Estimates, from a fitted model

Slide 4: BBiP2S8 at a glance
ML-estimated band gap: 2.7 eV